Machine-learning estimates, not calculations

Within ML-predicted DFT-HSE06, Cl on As's site next to interstitial C in CuAu-I ordered InGaAs2 (space group P-4m2) (an ordered alloy) (remark: shallow levels aren't counted) is found to have a transition level (0/2+) above E<sub>v</sub> of 0.41 eV. Substitutional Sb complexed with a native Ge interstitial in germanium was studied in ML-DFT-HSE06 (remark: shallow levels aren't counted), where its transition level (1+/3+) above E<sub>v</sub> equals 0.14 eV. Nb incorporated on the In sublattice complexed with a native O interstitial in c-indium oxide was studied in ML-estimated DFT-HSE06 (remark: shallow levels aren't counted), where its transition level (0/2+) above E<sub>v</sub> equals 1.63 eV. O incorporated on the N sublattice complexed with Sn incorporated on the Al sublattice in aluminum nitride was studied in ML-predicted DFT-HSE06 (remark: shallow levels aren't counted), where its transition level (0/2+) above E<sub>v</sub> equals 3.08 eV. Mo incorporated on the W sublattice complexed with Ni at an interstitial site in 2H-tungsten diselenide (space group #194) was studied in estimated DFT-HSE06 (remark: shallow levels aren't counted), where its donor level (0/1+) above E<sub>v</sub> equals 0.79 eV. Within ML-DFT-HSE06, substitutional O complexed with Mn at an interstitial site in cubic diamond (carbon) (remark: shallow levels aren't counted) is found to have an acceptor level (1-/0) above E<sub>v</sub> of 3.78 eV. Within estimated DFT-HSE06, As incorporated on the Si sublattice complexed with B incorporated on the Si sublattice in quartz (silica) (space group #154) (remark: shallow levels aren't counted) is found to have a donor level (0/1+) above E<sub>v</sub> of 0.73 eV. Within surrogate DFT-HSE06, Sn incorporated on the Si sublattice complexed with C at an interstitial site in beta-silicon nitride (remark: shallow levels aren't counted) is found to have a donor level (0/1+) above E<sub>v</sub> of 2.03 eV. Within ML-DFT-HSE06, Sc incorporated on the Hf sublattice complexed with Ti incorporated on the Zr sublattice in ordered Hf<sub>0.5</sub>Zr<sub>0.5</sub>O<sub>2</sub> (space group #7) (ordered alloy) (remark: shallow levels aren't counted) is found to have a donor level (0/1+) above E<sub>v</sub> of 0.62 eV. Cd on Al's site next to interstitial H in alpha-Al2O3 (space group R-3c) was studied in surrogate DFT-HSE06 (remark: shallow levels aren't counted), where its donor level (0/1+) above E<sub>v</sub> equals 0.57 eV. Be incorporated on the Sn sublattice complexed with Te incorporated on the O sublattice in rutile tin dioxide (space group #136) was studied in estimated DFT-HSE06 (remark: shallow levels aren't counted), where its transition level (2+/4+) above E<sub>v</sub> equals 0.96 eV. Within ML-DFT-HSE06, Ga on As's site next to Y on Ga's site in zinc-blende GaAs (space group F-43m) (remark: shallow levels aren't counted) is found to have a double acceptor level (2-/1-) above E<sub>v</sub> of 0.9 eV. Within ML-predicted DFT-HSE06, a vacancy on the B sublattice complexed with Na at an interstitial site in cubic boron nitride (remark: shallow levels aren't counted) is found to have a donor level (0/1+) above E<sub>v</sub> of 0.69 eV. Within ML-DFT-HSE06, F incorporated on the C sublattice complexed with Ru incorporated on the Si sublattice in 4H-silicon carbide (space group #186) (remark: shallow levels aren't counted) is found to have a donor level (0/1+) above E<sub>v</sub> of 1.79 eV. Be incorporated on the In sublattice complexed with Ga incorporated on the P sublattice in indium phosphide was studied in estimated DFT-HSE06 (remark: shallow levels aren't counted), where its acceptor level (1-/0) above E<sub>v</sub> equals 0.95 eV. Ta incorporated on the Hf sublattice complexed with K at an interstitial site in o-hafnium oxide (space group #29) was studied in estimated DFT-HSE06 (remark: shallow levels aren't counted), where its double donor level (1+/2+) above E<sub>v</sub> equals 4.45 eV. Within ML-predicted DFT-HSE06, Fe at an interstitial site complexed with H at an interstitial site in silicon (remark: shallow levels aren't counted) is found to have a donor level (0/1+) above E<sub>v</sub> of 0.05 eV. Within estimated DFT-HSE06, H at an interstitial site complexed with N at an interstitial site in tetragonal strontium titanate (space group #140) (remark: shallow levels aren't counted) is found to have a transition level (3+/4+) above E<sub>v</sub> of 0.78 eV. Mg incorporated on the Zr sublattice complexed with a native O interstitial in monoclinic zirconia (space group #14) was studied in ML-predicted DFT-HSE06 (remark: shallow levels aren't counted), where its transition level (4-/2-) above E<sub>v</sub> equals 2.93 eV. Within surrogate DFT-HSE06, Ba on Ga's site next to Mn on Ga's site in wurtzite GaN (space group P63mc) (remark: shallow levels aren't counted) is found to have an acceptor level (1-/0) above E<sub>v</sub> of 1.42 eV. Within ML-predicted DFT-HSE06, B on In's site next to interstitial Fe in InGaZnO4 (space group P2/m) (an ordered alloy) (remark: shallow levels aren't counted) is found to have a double donor level (1+/2+) above E<sub>v</sub> of 1.99 eV. Ba incorporated on the Ge sublattice complexed with H at an interstitial site in alpha-quartz germanium dioxide (space group #152) was studied in ML-predicted DFT-HSE06 (remark: shallow levels aren't counted), where its donor level (0/1+) above E<sub>v</sub> equals 1.74 eV. Within surrogate DFT-HSE06, As incorporated on the Hf sublattice complexed with Ge incorporated on the Hf sublattice in hafnon (hafnium silicate) (remark: shallow levels aren't counted) is found to have a transition level (5-/3-) above E<sub>v</sub> of 6.27 eV. F incorporated on the Si sublattice complexed with P incorporated on the Ge sublattice in zinc-blende Si<sub>0.5</sub>Ge<sub>0.5</sub> (ordered alloy) was studied in surrogate DFT-HSE06 (remark: shallow levels aren't counted), where its acceptor level (1-/0) above E<sub>v</sub> equals 0.96 eV. Be incorporated on the Ga sublattice complexed with Re incorporated on the Ga sublattice in gallium phosphide was studied in ML-predicted DFT-HSE06 (remark: shallow levels aren't counted), where its donor level (0/1+) above E<sub>v</sub> equals 0.7 eV. Ge incorporated on the Si sublattice complexed with S incorporated on the O sublattice in zircon-type ZrSiO<sub>4</sub> was studied in ML-DFT-HSE06 (remark: shallow levels aren't counted), where its transition level (2+/4+) above E<sub>v</sub> equals 0.96 eV. Al on Ti's site next to C on O's site in anatase TiO2 (space group I41/amd) was studied in ML-DFT-HSE06 (remark: shallow levels aren't counted), where its transition level (3-/0) above E<sub>v</sub> equals 3.49 eV. Within surrogate DFT-HSE06, Cl incorporated on the S sublattice complexed with Cr at an interstitial site in zinc-blende ZnS (space group #216) (remark: shallow levels aren't counted) is found to have a double donor level (1+/2+) above E<sub>v</sub> of 1.57 eV. Within surrogate DFT-HSE06, Cd incorporated on the Ga sublattice complexed with I incorporated on the O sublattice in β-gallium oxide (space group #12) (remark: shallow levels aren't counted) is found to have a double donor level (1+/2+) above E<sub>v</sub> of 0.96 eV. Within ML-DFT-HSE06, C incorporated on the Mo sublattice complexed with Cl incorporated on the S sublattice in molybdenite (molybdenum disulfide) (space group #194) (remark: shallow levels aren't counted) is found to have an acceptor level (1-/0) above E<sub>v</sub> of 0.61 eV. Fe incorporated on the Cu sublattice complexed with H at an interstitial site in cuprite cuprous oxide was studied in surrogate DFT-HSE06 (remark: shallow levels aren't counted), where its donor level (0/1+) above E<sub>v</sub> equals 0.63 eV. Within surrogate DFT-HSE06, In on Y's site next to interstitial Be in cubic Y2O3 (space group Ia-3) (remark: shallow levels aren't counted) is found to have a double acceptor level (2-/1-) above E<sub>v</sub> of 5.38 eV.